# Values estimated by a neural network for known or invented materials (not calculations)

ML-r2SCAN meta-GGA predicts that Ca$_3$Y$_5$F$_{12}$ (No. 65) has a formation energy from the elements of -3.60 eV/atom. ML-r2SCAN meta-GGA gives Sr$_2$Al$_2$Ge$_2$Se (No. 166) a formation energy from the elements of -1.00 eV/atom. ML-r²SCAN+rVV10 predicts that Hf$_2$AlTe$_2$PS$_4$ (No. 5) has a formation energy from the elements of -1.13 eV/atom. ML-HSE06+D3 gives K$_{10}$Te$_4$O (No. 85) a formation energy from the elements of -1.16 eV/atom. ML-r2SCAN meta-GGA predicts that Zr5NbV5Si2Sn4 (P3m1) has a formation energy from the elements of -0.54 eV/atom. ML-r²SCAN+rVV10 predicts that BeB$_2$N$_2$ (No. 166) has a formation energy from the elements of -0.75 eV/atom. ML-r²SCAN+rVV10 gives GaSn (No. 5) a formation energy from the elements of 0.06 eV/atom. ML-r2SCAN meta-GGA predicts that ScAu$_6$Si$_2$ (No. 123) has a formation energy from the elements of -0.25 eV/atom.